Mg3Zn2Ga [P4/mmm]; ML-r²SCAN; elastic stiffness constant C12 47 GPa
CsTbP4O12 [P2_1]; ML-r²SCAN; elastic stiffness constant C12 26 GPa
CaLuSb [I4/mmm]; ML-r²SCAN+rVV10; elastic stiffness constant C12 34 GPa
Rb2Mo3O9(SeO3) [P6_3]; ML-r²SCAN; elastic stiffness constant C12 42 GPa
Y4SiCSb [Cmcm]; ML-r²SCAN; elastic stiffness constant C12 31 GPa
Ca2LaAlO5 [Ima2]; ML-r²SCAN+U; elastic stiffness constant C12 77 GPa
MoPt5Ga4 [P4/mmm]; ML-r²SCAN; elastic stiffness constant C12 144 GPa
AlNiH28C12N12 [P1]; ML-r²SCAN+rVV10; elastic stiffness constant C12 11 GPa